Values estimated by a neural network for materials that may not exist.

[ML-r²SCAN with HSE06 band edges] BeSiAsP [No. 9], Ge_P (remark: further charges may be stable): (1−/0) defect level above the top of the valence band = 0.5 eV